Surrogate-model predictions

1. Cmcm VB(010) on I4/mmm Bi2O2Te(103): ML-estimated r2SCAN+rVV10 (remark: this method failed a lab check: work of separation) ideal work of separation (W_sep) 3 J m-2
2. Im-3m Mo(100) grown on Pm-3n Mo3Ga(100): ML-estimated r2SCAN+rVV10 ideal work of separation (W_sep) 5.1 J m-2
3. P6222 NbSi2(0001) grown on R-3m Cs2O(0001): ML-estimated r2SCAN+rVV10 (remark: this method failed a lab check: work of separation) ideal work of separation (W_sep) 0.5 J m-2
4. P6/mmm AlB2(0001) grown on I4/mmm In(001): ML-estimated r2SCAN+rVV10 ideal work of separation (W_sep) 1.3 J m-2
5. I4/mmm Sr3Ti2O7(001) grown on R3m BaTiO3(11-20): ML-estimated r2SCAN+rVV10 ideal work of separation (W_sep) 0.8 J m-2
6. Fd-3m NdPt2(111) grown on I41/amd Sn(110): ML-estimated r2SCAN+rVV10 ideal work of separation (W_sep) 2.6 J m-2
7. Fm-3m Pd(110) on Pnma LaRhO3(001): ML-estimated r2SCAN+rVV10 (remark: this method failed a lab check: work of separation) ideal work of separation (W_sep) 2.2 J m-2
8. P-3m1 Ti2O(0001) grown on I4/mcm TiSb2(112): ML-estimated r2SCAN+rVV10 ideal work of separation (W_sep) 3.3 J m-2
9. M′-fergusonite-structured YTaO4(010)/Ag(111) interface: ML-estimated r2SCAN+rVV10 (remark: this method failed a lab check: a work of adhesion's change between two substrates) separation work 0.6 J m-2
10. Fm-3m VN(100) grown on Pna21 CdP2(100): ML-estimated r2SCAN+rVV10 (remark: this method failed a lab check: work of separation) ideal work of separation (W_sep) 0.7 J m-2
11. P63/mmc Cd(0001) grown on P-3m1 Ag2BaS2(0001): ML-estimated r2SCAN+rVV10 (remark: this method failed a lab check: work of separation) ideal work of separation (W_sep) 0.9 J m-2
12. Pm-3m LaSn3(111) grown on R-3m Bi2Te3(0001): ML-estimated r2SCAN+rVV10 (remark: this method failed a lab check: work of separation) ideal work of separation (W_sep) 0.5 J m-2
13. Fddd TiGe2(111) grown on P63/mmc NbSe2(0001): ML-estimated r2SCAN+rVV10 ideal work of separation (W_sep) 0.6 J m-2
14. Im-3m Cs(100) grown on R-3m CuFeO2(01-12): ML-estimated r2SCAN+rVV10 (remark: this method failed a lab check: work of separation) ideal work of separation (W_sep) 0.8 J m-2
15. P21/m TaS3(10-2) grown on I4/mcm BaTe2(112): ML-estimated r2SCAN+rVV10 (remark: this method failed a lab check: work of separation) ideal work of separation (W_sep) 0.4 J m-2
16. Pm-3m ThTe(111) grown on Pm-3m ScPd3(100): ML-estimated r2SCAN+rVV10 ideal work of separation (W_sep) 3.4 J m-2
17. Fd-3m LiGa(110) grown on P-31c Ti6O(0001): ML-estimated r2SCAN+rVV10 ideal work of separation (W_sep) 2.7 J m-2
18. P63/mcm Hf5Ge3(10-11) on I4/mmm Pt2Si(100): ML-estimated r2SCAN+rVV10 ideal work of separation (W_sep) 3.7 J m-2
19. Pm-3m LaB6(111) on P-3m1 Ti2O(0001): ML-estimated r2SCAN+rVV10 ideal work of separation (W_sep) 4 J m-2
20. Fm-3m Pd(100) grown on I-42d CuInSe2(103): ML-estimated r2SCAN+rVV10 (remark: this method failed a lab check: work of separation) ideal work of separation (W_sep) 2.4 J m-2
21. I41/amd MoB(001) on P3121 IrGe4(0001): ML-estimated r2SCAN+rVV10 ideal work of separation (W_sep) 2.8 J m-2
22. Ag(001) on GaPO4(01−12) (berlinite structure): ML-estimated r2SCAN+rVV10 (remark: this method failed a lab check: a work of adhesion's change between two substrates) separation work 0.5 J m-2
23. Pnma ZrPtGe(001) on P42/mnm SnO2(110): ML-estimated r2SCAN+rVV10 (remark: this method failed a lab check: work of separation) ideal work of separation (W_sep) 2 J m-2
24. Pm-3m YB6(111) grown on Fm-3m DyH2(111): ML-estimated r2SCAN+rVV10 ideal work of separation (W_sep) 1.7 J m-2